Estimated by a model fitted to DFT

P4/mmm SrNb4O6(001) on I-42m V3S(110) was studied in surrogate r2SCAN+rVV10, where its work of separation equals 1.82 J/m^2.
a Fd3̄m LiZn(110)/Imma MgB₇(011) junction was studied in surrogate r2SCAN+rVV10 (remark: this method failed a lab check: work of separation), where its work of separation equals 2.64 J/m^2.
P63/mmc Li3P(0001) on P63/mmc WSe2(0001) was studied in surrogate r2SCAN+rVV10, where its work of separation equals 0.37 J/m^2.
Within surrogate r2SCAN+rVV10, a film of Mo(110) on Ti-terminated Ti₂AlN(0001) (remark: this method has passed no lab check, and failed one on pairs that react) is found to have a work of separation of 5.84 J/m^2.
Fm-3m SrSe(100) on Pa-3 RuSe2(100) was studied in surrogate r2SCAN+rVV10, where its work of separation equals 0.7 J/m^2.
Within surrogate r2SCAN+rVV10, a Pm3̄m AuZn(110)/Cc Cu₂SiSe₃(010) junction (remark: this method failed a lab check: work of separation) is found to have a work of separation of 1.06 J/m^2.
a Cmcm TiSi₂(001)/I4/mcm SrS₂(112) junction was studied in surrogate r2SCAN+rVV10 (remark: this method failed a lab check: work of separation), where its work of separation equals 1.14 J/m^2.
Im-3m Cr(100) on I-42d AgInSe2(110) was studied in surrogate r2SCAN+rVV10 (remark: this method failed a lab check: work of separation), where its work of separation equals 1.81 J/m^2.
Within surrogate r2SCAN+rVV10, an Aem2 Ta₃S₂(010)/R3̄c LaAlO₃(112̄0) junction (remark: this method failed a lab check: work of separation) is found to have a work of separation of 1.26 J/m^2.
Within surrogate r2SCAN+rVV10, a R3̄m CuAlO₂(112̄0)/Imma NiFe₂O₄(100) [spinel (110)] junction is found to have a work of separation of 1.58 J/m^2.
a Fm3̄m VN(100)/I4̄3m Li₃NbO₄(100) junction was studied in surrogate r2SCAN+rVV10 (remark: this method failed a lab check: work of separation), where its work of separation equals 2.23 J/m^2.
Within surrogate r2SCAN+rVV10, Fm-3m Rh(110) on P43212 Y2Ge2O7(001) (remark: this method failed a lab check: work of separation) is found to have a work of separation of 1.29 J/m^2.
F-43m LiAlSi(110) on P-4m2 AlGaAs2(100) [zincblende (110)] was studied in surrogate r2SCAN+rVV10, where its work of separation equals 2.01 J/m^2.
Pm-3m NdCd(110) on P21/c Pt5Se4(001) was studied in surrogate r2SCAN+rVV10, where its work of separation equals 2.39 J/m^2.
a P6₃/mmc PtSb(101̄0)/Pmn2₁ TaIrTe₄(001) junction was studied in surrogate r2SCAN+rVV10, where its work of separation equals 0.38 J/m^2.
Within surrogate r2SCAN+rVV10, Fm-3m Ar(111) on I41/amd TiO2(101) is found to have a work of separation of 0.15 J/m^2.
a P4/mmm CuAu(001)/P4/mbm V₃B₂(100) junction was studied in surrogate r2SCAN+rVV10, where its work of separation equals 4.57 J/m^2.
a Fm3̄m Cu(111)/I4/m Nb₅Se₄(100) junction was studied in surrogate r2SCAN+rVV10, where its work of separation equals 0.96 J/m^2.
Within surrogate r2SCAN+rVV10, a Pnnm PtGe₂(010)/Pm3̄m HoHg(100) junction is found to have a work of separation of 3.04 J/m^2.
Within surrogate r2SCAN+rVV10, Pm-3m Sr3SnO(110) on F-43m GaSb(110) (remark: this method failed a lab check: work of separation) is found to have a work of separation of 0.94 J/m^2.
a Fm3̄m MgO(100)/P3̄m1 CaMg₂As₂(101̄1) junction was studied in surrogate r2SCAN+rVV10, where its work of separation equals 0.52 J/m^2.
a film of Ga(010) on baddeleyite-structured HfO₂(001) was studied in surrogate r2SCAN+rVV10 (remark: this method failed a lab check: a work of adhesion's change between two substrates), where its work of separation equals 1.09 J/m^2.
Within surrogate r2SCAN+rVV10, a C2/m CuAl(001)/I4/mmm In(101) junction is found to have a work of separation of 2.06 J/m^2.
Within surrogate r2SCAN+rVV10, an I4̄2d CuBS₂(101)/P2₁/c TaON(100) junction is found to have a work of separation of 0.75 J/m^2.
Within surrogate r2SCAN+rVV10, a Fm3̄m Xe(110)/R3̄m RbLuO₂(101̄4) junction is found to have a work of separation of 0.19 J/m^2.
Within surrogate r2SCAN+rVV10, a P6₃/mmc Cd(101̄1)/P6̄2m Pd₂Si(101̄0) junction is found to have a work of separation of 2.36 J/m^2.
a Pm3̄m FeCo(110)/I4/mmm SrGa₄(112) junction was studied in surrogate r2SCAN+rVV10, where its work of separation equals 2.67 J/m^2.
an I4/m Ta₄N₅(001)/Cmcm CaSO₄(010) junction was studied in surrogate r2SCAN+rVV10 (remark: this method failed a lab check: work of separation), where its work of separation equals 1.12 J/m^2.
Within surrogate r2SCAN+rVV10, an Im3̄m Nb(110)/P4₂/mnm MgF₂(110) junction (remark: this method failed a lab check: work of separation) is found to have a work of separation of 0.74 J/m^2.
Within surrogate r2SCAN+rVV10, a Fm3̄m CoSi₂(111)/I4₁/a CaZnF₄(112) junction (remark: this method failed a lab check: work of separation) is found to have a work of separation of 1.06 J/m^2.
a Pm3̄n V₃Si(100)/I4/mmm TiAl₃(001) junction was studied in surrogate r2SCAN+rVV10, where its work of separation equals 3.81 J/m^2.
Within surrogate r2SCAN+rVV10, a Pnnm PtGe₂(110)/P4/mmm TiAl(001) junction is found to have a work of separation of 3.74 J/m^2.